Se3Si2Sr6Te (space group C2/m) | ML-r²SCAN+rVV10 | B/G 1.53
Ge5Ir6Zn (space group Cmmm) | ML-DFT-r2SCAN | B/G 3.99
AgVY2Zn (space group Imm2) | ML-DFT-r2SCAN | B/G 2.40
CoGaHf4 (space group I422) | ML-DFT-r2SCAN | B/G 2.54
C18H12BrNO3 (space group P1) | ML-DFT-r2SCAN | B/G 2.41
CGaGeTi2 (space group P2_1/m) | ML-DFT-r2SCAN | B/G 1.65
Fe2O6PV (space group P2_1/c) | ML-r²SCAN+U | B/G 2.26
C14H14BrFO (space group P1) | ML-r²SCAN+rVV10 | B/G 2.47
Al2P4Te (space group I4/m) | ML-DFT-r2SCAN | B/G 1.58
AlP2RaS3Se4 (space group P2_1/c) | ML-r²SCAN+rVV10 | B/G 2.11
KOsBr3 (space group C2/c) | ML-r²SCAN+rVV10 | B/G 2.51
AsLa2S (space group R-3m) | ML-r²SCAN+rVV10 | B/G 1.73
IrTaTi4 (space group C2/m) | ML-DFT-r2SCAN | B/G 2.20
Sc2Pt3Sn3 (space group Pmmm) | ML-DFT-r2SCAN | B/G 3.66
Ba2SSe3 (space group P1) | ML-r²SCAN+rVV10 | B/G 2.57
Cs3HoCl6 (space group P21/c) | ML-r²SCAN+rVV10 | B/G 2.63